Q: What does ML-HSE06+SOC give for the AlAs/In0.75Al0.1875Ga0.0625As heterojunction grown on GaAs(001) (remark: this method failed a lab check)?
A: The VBO (AlAs − In0.75Al0.1875Ga0.0625As) is -0.70 eV.

Q: What does ML-HSE06 give for Rb2NbF6 in P-3m1?
A: The estimated E_gap is 2.31 eV.

Task: estimate the ML-r²SCAN+rVV10 with HSE06 band edges result for the hexagonal AlN (10-10)/cubic PbTiO3 (100) interface, fit 2.
Answer: VBO (AlN − PbTiO3) 0.26 eV

Q: What does ML-r2SCAN give for Ba7Cd2Ni4Hf4O21 in Cm?
A: The modulus of rigidity (G) is 62 GPa.

Q: What does ML-r2SCAN give for Sr2P2Pd in Immm?
A: The E_form is -1.11 eV atom⁻¹.

Task: estimate the ML-r²SCAN+rVV10 with HSE06 band edges result for arsenic incorporated on the sulfur sublattice in antimony thiophosphate in P-1 (remark: further charges may be stable).
Answer: (0/-1) thermodynamic transition level above the valence band edge 1.06 eV

Q: What does ML-r²SCAN+rVV10 give for hexagonal AlN (0001)B covered by tetragonal Na2HgO2 (110), fit 3 (remark: this method failed a lab check)?
A: The work of separation is 1.77 J m-2.

Q: What does ML-r²SCAN+rVV10 give for amorphous Hf52Ti28Zr11Ge9 oxide (remark: a learned potential made the glass)?
A: The mass density is 7.12 g/cm3.

Task: estimate the ML-r2SCAN result for the (001) facet of InGa5 in Cmmm.
Answer: specific surface energy 0.41 J m-2

Q: What does ML-r²SCAN+rVV10 give for cubic PbSe (100) covered by orthorhombic Ni2Si (001) (remark: this method failed a lab check)?
A: The work of separation is 1.47 J m-2.

Task: estimate the ML-r2SCAN result for CoPtSi2 in Pmn2_1.
Answer: compression modulus 199 GPa

Q: What does ML-r²SCAN with HSE06 band edges give for C on P's site in Cu4SiP8 in I41/a (in the growth that favours it most) (remark: further charges may be stable)?
A: The defect formation energy at mid-gap is 1.73 eV.

Q: What does ML-r²SCAN+rVV10 with HSE06 band edges give for the rhombohedral LaAlO3 (10-14)/cubic InAs (110) interface?
A: The VBO (LaAlO3 − InAs) is -3.17 eV.

Q: What does ML-r2SCAN give for Cr2NiPd2 in I4/mmm?
A: The estimated E_gap is 0.00 eV.

Task: estimate the ML-r2SCAN result for Zr4Sc10GaCo5Cu6 in Immm.
Answer: ω_p 2.11 eV

Q: What does ML-r²SCAN+rVV10 give for amorphous Co60Si22Al18 (2.611 g/cm3) (remark: a learned potential made the glass)?
A: The Young's modulus of elasticity is 218 GPa.

Q: What does ML-r²SCAN+rVV10 with HSE06 band edges give for a Ti3C2Cl2 contact to 1L α-In2Se3 (octahedral In down) (remark: this method failed a lab check)?
A: The Schottky barrier to the conduction band is -0.19 eV.

Task: estimate the ML-r2SCAN result for amorphous La2O3-Ta2O5-ZrO2 (26.6 mol% Ta2O5 and 16.5 mol% ZrO2, balance La2O3) (remark: a learned potential made the glass).
Answer: static dielectric constant 23.3

Task: estimate the ML-HSE06 result for C12H12Cl4N2O4 in C2/c.
Answer: estimated E_gap 4.03 eV

Task: estimate the ML-r2SCAN result for Mg3Al15Zn5Ga in P2/m.
Answer: E_form 0.04 eV atom⁻¹

Q: What does ML-r2SCAN give for amorphous Ga62Y38 oxynitride with 29% N (remark: a learned potential made the glass)?
A: The formation energy E_f is -2.25 eV atom⁻¹.

Q: What does ML-HSE06 give for Li on Cu's site in Li6Mg4Zn2Cu3Ag3O18 in C222 (remark: further charges may be stable)?
A: The (+1/0) thermodynamic transition level above the valence band edge is 0.35 eV.

Task: estimate the ML-HSE06 result for a silver-on-strontium antisite defect in Sr9In3Ag3Se10S5 in P-1 (remark: further charges may be stable).
Answer: (0/-1) thermodynamic transition level above the valence band edge 0.30 eV

Task: estimate the ML-r2SCAN result for the TaSi3/SiO2 interface (remark: a learned potential made the glass).
Answer: work of separation with slabs frozen at the interface geometry 0.55 J m-2

Task: estimate the ML-r²SCAN+rVV10 with HSE06 band edges result for a MAX-phase Zr2InN (0001) contact to SiO2 (001) (P4_12_12), fit 4 (remark: this method failed a lab check).
Answer: Schottky barrier to the conduction band 2.58 eV

Task: estimate the ML-HSE06 result for the (230) facet of Ag2CdSiO4 in Pc (from the bulk band edges).
Answer: ionization potential (IP) 6.67 eV

Q: What does ML-r²SCAN+rVV10 with HSE06 band edges give for the monoclinic ZrSe3 (001)/cubic AlP (110) interface?
A: The VBO (ZrSe3 − AlP) is 0.15 eV.

Task: estimate the ML-r2SCAN result for an ErH2 contact to Cd2SeTe (110).
Answer: interfacial energy σ -0.41 J m-2

Task: estimate the ML-HSE06 result for Ba7SrI12Cl4 in P-1.
Answer: estimated E_gap 4.80 eV

Q: What does ML-r²SCAN+rVV10 with HSE06 band edges give for an Al (110) contact to 1L WSSe (S side down) (remark: this method failed a lab check)?
A: The Schottky barrier to the conduction band is 0.31 eV.

Task: estimate the ML-r²SCAN+rVV10 result for Mg4H11C7S2O2 in P-1.
Answer: conduction-band effective mass 2.9 m₀

Q: What does an ML model of a dielectric-dependent hybrid+SOC give for the β-AlGaO3/β-In0.5Al1.5O3 heterojunction grown on β-Al1.25In0.5Ga0.25O3(−201) (remark: this method failed a lab check)?
A: The VBO (β-AlGaO3 − β-Al1.5In0.5O3) is -0.06 eV.